{"formula": "YNb7O19", "sg": "P321", "xc": "ML-r2SCAN meta-GGA", "ionic permittivity": 68}
{"formula": "orthorhombic CoLiBr₂F", "sg": "Ibam, No. 72", "xc": "ML-r²SCAN+U and HSE06", "ionic permittivity": 4.25}